Estimates, from a fitted model

For each compound: ML-estimated Debye temperature [K]; ML-estimated Knoop hardness [GPa]
Nb0.77V0.23C: 791 31
TaSnSe2: 193 2.1
cubic LiRh2Ge (#225): 400 6.5
BaPt2Ge2: 206 3.9
Pr0.25La0.75Sb12Ru4: 268 4.8
V2.93Co0.07Si: 505 11
Li0.3Ta0.8Nb0.2S2: 275 4.8
cubic Co4LaAs12 (#204): 406 9
YSb0.95Bi0.05Pt: 280 5.7
LuAlCu4: 313 6.0
Rb3ScF6 (rubidium hexafluoroscandate): 261 1.3
Nb2Ru3Sn2: 359 6.6
hexagonal Li0.3Ta0.99Nb0.01S2 (#194): 254 4.6
V0.13Nb0.87: 272 1.5
Sn0.38Nb2In0.62C: 403 3.4
ZnKCo2Sb2: 225 3.7